Approximate values: calculated results with some random noise added.

For the hole barrier from the first layer into the second for ZnS0.5Te0.5/Zn0.8125Mg0.1875S0.75Te0.25 on GaAs(001), the approximate HSE06 + spin-orbit coupling value is about 0.42 eV.
Modelling In0.3125Al0.6875As/In0.3125Ga0.6875As on InP(001) with approximate HSE06 + spin-orbit coupling, one finds that the hole barrier from the first layer into the second is about -0.27 eV.
This section concerns BaGe0.25Zr0.75O3/SrSn0.5Zr0.5O3, coherently strained to (001)-oriented SrZr0.5Sn0.5O3, whose hole barrier from the first layer into the second in approximate dielectric-dependent hybrid + spin-orbit coupling is 0.31 eV.
The approximate HSE06 + spin-orbit coupling functional places the hole barrier from the first layer into the second for Ge/AlAs0.4375P0.5Sb0.0625 on Ge(110) at about 1.32 eV.
For Hg0.0625Zn0.9375Se0.5Te0.5/Al0.75Ga0.25As0.6875Sb0.3125 on InP(110), we find the approximate HSE06 + spin-orbit coupling hole barrier from the first layer into the second to be about -0.6 eV.
We report the approximate HSE06 + spin-orbit coupling hole barrier from the first layer into the second for Ga0.125Al0.875N/Al0.9375In0.0625N, coherently strained to (0001)-oriented AlN (remark: this method failed a lab check: barrier for holes) as about -0.2 eV.
The table lists the approximate HSE06 + spin-orbit coupling hole barrier from the first layer into the second for Al0.625In0.375Sb/Ga0.5625In0.4375Sb, coherently strained to (001)-oriented In0.4375Ga0.5625Sb as -0.35 eV.
For the hole barrier from the first layer into the second of Ge0.6875Si0.3125/Sn0.09375Ge0.90625, coherently strained to (110)-oriented Ge, approximate HSE06 + spin-orbit coupling yields -0.3 eV.
